ML-DFT (r2SCAN) gives a neutral boron vacancy defect in B<sub>4</sub>Ba<sub>2</sub>O<sub>11</sub>Sc<sub>2</sub> (C2/c, no. 15) (B-rich) an E<sub>form</sub> of 8.70 eV.

ML-DFT (r2SCAN) predicts that a neutral Ag vacancy in ZrTiAgAu (P4mm) (Ag-rich) has an E<sub>form</sub> of 1.26 eV.

ML-DFT (r2SCAN) predicts that a neutral niobium vacancy defect in CaInNbO<sub>5</sub> (C2/c, no. 15) (Nb-rich) has an E<sub>form</sub> of 15.05 eV.

ML-DFT (r2SCAN) predicts that a neutral N vacancy in Ti2GeWN6 (P-1) (N-rich) has an E<sub>form</sub> of 1.11 eV.

ML-DFT (r2SCAN) predicts that a neutral palladium vacancy defect in InPdSn (Pnma, no. 62) (Pd-rich) has an E<sub>form</sub> of 1.48 eV.

ML-r²SCAN+rVV10 predicts that a neutral oxygen vacancy defect in C<sub>13</sub>Fe<sub>4</sub>O<sub>12</sub>S<sub>4</sub> (P-1, no. 2) (O-rich) has an E<sub>form</sub> of 4.93 eV.

ML-DFT-LDA gives a neutral indium vacancy defect in Au<sub>3</sub>InTi<sub>4</sub> (Pmm2, no. 25) (In-rich) an E<sub>form</sub> of 2.43 eV.

ML-DFT (r2SCAN) predicts that a neutral gallium vacancy defect in Ga<sub>4</sub>HfSc<sub>7</sub>Te<sub>4</sub> (P4/mmm, no. 123) (Ga-rich) has an E<sub>form</sub> of 1.48 eV.

ML-r²SCAN+rVV10 predicts that a neutral indium vacancy defect in In<sub>2</sub>SSn (R3m, no. 160) (In-rich) has an E<sub>form</sub> of 0.55 eV.

ML-DFT (r2SCAN) gives a neutral sulfur vacancy defect in Ag<sub>2</sub>GeHgS<sub>2</sub>Se<sub>2</sub> (P1, no. 1) (S-rich) an E<sub>form</sub> of 1.50 eV.

ML-DFT (r2SCAN) predicts that a neutral palladium vacancy defect in AlPd<sub>2</sub>V (Fm-3m, no. 225) (Pd-rich) has an E<sub>form</sub> of 1.38 eV.

ML-r²SCAN+rVV10 predicts that a neutral sulfur vacancy defect in CdS<sub>2</sub>Sn (P4/mmm, no. 123) (S-rich) has an E<sub>form</sub> of 1.96 eV.

ML-DFT (r2SCAN) predicts that a neutral Tb vacancy in Co2TbGa3 (P-3m1) (Tb-rich) has an E<sub>form</sub> of 2.90 eV.

ML-DFT (r2SCAN) gives a neutral chlorine vacancy defect in As<sub>2</sub>AuCl<sub>2</sub>HgZn<sub>2</sub> (Pmma, no. 51) (Cl-rich) an E<sub>form</sub> of 2.57 eV.

ML-r²SCAN+rVV10 predicts that a neutral iodine vacancy defect in I<sub>2</sub>Ra<sub>3</sub>Si (Fddd, no. 70) (I-rich) has an E<sub>form</sub> of 3.63 eV.

ML-DFT (r2SCAN) gives a neutral oxygen vacancy defect in Ca<sub>2</sub>LaNbO<sub>6</sub> (P2<sub>1</sub>/c, no. 14) (O-rich) an E<sub>form</sub> of 6.64 eV.